Learned estimates of DFT results for real and hypothetical materials (not first-principles results):

Li3Cr2TiO6 (space group P-1), Mg on Li's site, in the growth that favours it most; ML-r2SCAN with HSE06 band edges (remark: further charges may be stable); formation energy for E_F in the middle of the band gap: 0.6 eV
monoclinic Ba1 Cs1 O4 P1 (space group P2₁/m, monoclinic), Pd_P center, defect formation energy minimized over growth conditions; ML-r2SCAN with HSE06 band edges (remark: further charges may be stable); formation energy for E_F in the middle of the band gap: 2.4 eV
trigonal lanthanum copper sulfide (LaCuS₂) (space group P3m1, trigonal), Cuᵢ center, defect formation energy minimized over growth conditions; ML-r2SCAN+rVV10 with HSE06 band edges (remark: further charges may be stable); formation energy for E_F in the middle of the band gap: 0.7 eV
tetragonal ordered Ga₀.₅Al₀.₅Sb (space group P-4m2, tetragonal), V_Ga center, defect formation energy minimized over growth conditions; ML-r2SCAN+rVV10 with HSE06 band edges (remark: further charges may be stable); formation energy for E_F in the middle of the band gap: 2.0 eV
orthorhombic calcium titanium oxide (CaTiO₃) (space group Pnma, orthorhombic), Niᵢ center; an ML model of the study of a defect (r2SCAN, against HSE06's band edges) (remark: further charges may be stable); defect formation enthalpy at mid-gap E_F under the growth conditions most favourable to the defect: 0.8 eV
monoclinic Ca6 S5 Se1 (space group C2/m, monoclinic), F_S center, defect formation energy minimized over growth conditions; ML-r2SCAN with HSE06 band edges (remark: further charges may be stable); formation energy for E_F in the middle of the band gap: -0.4 eV
hexagonal calcium germanide (Ca₃Ge₄) (space group P6₃/m, hexagonal), In_Ge center, defect formation energy minimized over growth conditions; ML-r2SCAN with HSE06 band edges (remark: further charges may be stable); formation energy for E_F in the middle of the band gap: 0.8 eV
orthorhombic bismuth oxide (Bi₂O₃) (space group Pccn, orthorhombic), Niᵢ center; an ML model of the study of a defect (r2SCAN, against HSE06's band edges, with one trapped carrier's self-interaction removed) (remark: further charges may be stable); defect formation enthalpy at mid-gap E_F under the growth conditions most favourable to the defect: 0.9 eV
tetragonal ordered Mg₀.₅Hg₀.₂₅Zn₀.₂₅S (space group I-42m, tetragonal), Nd_Zn center, defect formation energy minimized over growth conditions; ML-r2SCAN with HSE06 band edges (remark: further charges may be stable); formation energy for E_F in the middle of the band gap: 1.2 eV
Ca7Zr(AlO3)6 (space group R-3), Li on Ca's site, in the growth that favours it most; ML-r2SCAN with HSE06 band edges (remark: further charges may be stable); formation energy for E_F in the middle of the band gap: 0.5 eV
MgGeAs2 (space group I-42d), Sb on Ge's site; an ML model of the study of a defect (r2SCAN, against HSE06's band edges, with one trapped carrier's self-interaction removed) (remark: further charges may be stable); defect formation enthalpy at mid-gap E_F under the growth conditions most favourable to the defect: 0.8 eV
Na2Hg2Se3S4 (space group F-43m), Se vacancy, in the growth that favours it most; ML-r2SCAN+rVV10 with HSE06 band edges (remark: further charges may be stable); formation energy for E_F in the middle of the band gap: 0.7 eV
ZnSc2O4 (space group Fd-3m), interstitial Cl; an ML model of the study of a defect (r2SCAN, against HSE06's band edges) (remark: further charges may be stable); defect formation enthalpy at mid-gap E_F under the growth conditions most favourable to the defect: 5.1 eV
orthorhombic calcium gallium oxide (Ca₅Ga₆O₁₄) (space group Cmc2₁, orthorhombic), Cu_Ga center; an ML model of the study of a defect (r2SCAN, against HSE06's band edges) (remark: further charges may be stable); defect formation enthalpy at mid-gap E_F under the growth conditions most favourable to the defect: 1.2 eV
tetragonal Hf1 Lu2 O4 S5 Zn4 (space group I-4m2, tetragonal), Sᵢ center, defect formation energy minimized over growth conditions; ML-r2SCAN with HSE06 band edges (remark: further charges may be stable); formation energy for E_F in the middle of the band gap: 2.2 eV
tetragonal silver zinc aluminum telluride (AgZn₂AlTe₄) (space group I-42m, tetragonal), Niᵢ center; an ML model of the study of a defect (r2SCAN+rVV10, against HSE06's band edges) (remark: further charges may be stable); defect formation enthalpy at mid-gap E_F under the growth conditions most favourable to the defect: 1.7 eV
Ag2CdGeSeS3 (space group Cm), S on Se's site, in the growth that favours it most; ML-r2SCAN+rVV10 with HSE06 band edges (remark: further charges may be stable); formation energy for E_F in the middle of the band gap: -0.1 eV
orthorhombic potassium neptunium oxide (K₆NpO₆) (space group Aem2, orthorhombic), Npᵢ center, defect formation energy minimized over growth conditions; ML-r2SCAN with HSE06 band edges (remark: further charges may be stable); formation energy for E_F in the middle of the band gap: 3.9 eV
cubic magnesium carbide (Mg₂C) (space group Fm-3m, cubic), Hᵢ center; an ML model of the study of a defect (r2SCAN, against HSE06's band edges) (remark: further charges may be stable); defect formation enthalpy at mid-gap E_F under the growth conditions most favourable to the defect: 0.7 eV
triclinic lithium scandium titanium sulfide (Li₃ScTi₂S₆) (space group P-1, triclinic), Sᵢ center, defect formation energy minimized over growth conditions; ML-r2SCAN+rVV10 with HSE06 band edges (remark: further charges may be stable); formation energy for E_F in the middle of the band gap: 1.8 eV
ZnBi2Te4 (space group I-4), interstitial Te, in the growth that favours it most; ML-r2SCAN+rVV10 with HSE06 band edges (remark: further charges may be stable); formation energy for E_F in the middle of the band gap: 1.5 eV
Dy3CuGeSe7 (space group P63), In on Dy's site, in the growth that favours it most; ML-r2SCAN with HSE06 band edges (remark: further charges may be stable); formation energy for E_F in the middle of the band gap: 0.7 eV
tetragonal Cd1 Cu2 Ge1 Se4 (space group I-42m, tetragonal), Li_Cd center, defect formation energy minimized over growth conditions; ML-r2SCAN with HSE06 band edges (remark: further charges may be stable); formation energy for E_F in the middle of the band gap: 0.2 eV
Sr4GeSi (space group R-3m), interstitial H, in the growth that favours it most; ML-r2SCAN with HSE06 band edges (remark: further charges may be stable); formation energy for E_F in the middle of the band gap: 0.4 eV
rhombohedral B1 Cl2 Na1 O3 Zn2 (space group R32, rhombohedral), Cr_Zn center, defect formation energy minimized over growth conditions; ML-r2SCAN with HSE06 band edges (remark: further charges may be stable); formation energy for E_F in the middle of the band gap: 1.4 eV
orthorhombic thulium silver selenide (TmAgSe₂) (space group P2₁2₁2₁, orthorhombic), V_Ag center, defect formation energy minimized over growth conditions; ML-r2SCAN with HSE06 band edges (remark: further charges may be stable); formation energy for E_F in the middle of the band gap: -0.4 eV
cotunnite-type CaF₂, Liᵢ center, defect formation energy minimized over growth conditions; ML-r2SCAN with HSE06 band edges (remark: further charges may be stable); formation energy for E_F in the middle of the band gap: -1.1 eV
monoclinic ordered NbAl₀.₅Ga₀.₅O₄ (space group P2/c, monoclinic), Ga_Nb center, defect formation energy minimized over growth conditions; ML-r2SCAN with HSE06 band edges (remark: further charges may be stable); formation energy for E_F in the middle of the band gap: 1.0 eV
tetragonal lithium magnesium aluminum sulfide (LiMg₂AlS₄) (space group I-42m, tetragonal), V_S center, defect formation energy minimized over growth conditions; ML-r2SCAN with HSE06 band edges (remark: further charges may be stable); formation energy for E_F in the middle of the band gap: 1.9 eV
HgS (space group P3221), interstitial Li; an ML model of the study of a defect (r2SCAN+rVV10, against HSE06's band edges) (remark: further charges may be stable); defect formation enthalpy at mid-gap E_F under the growth conditions most favourable to the defect: 0.5 eV
orthorhombic aluminum boride (AlB₇) (space group Imma, orthorhombic), Hᵢ center; an ML model of the study of a defect (r2SCAN, against HSE06's band edges) (remark: further charges may be stable); defect formation enthalpy at mid-gap E_F under the growth conditions most favourable to the defect: 1.1 eV
tetragonal I1 N1 Th1 (space group P4/nmm, tetragonal), Ta_Th center, defect formation energy minimized over growth conditions; ML-r2SCAN+rVV10 with HSE06 band edges (remark: further charges may be stable); formation energy for E_F in the middle of the band gap: 1.4 eV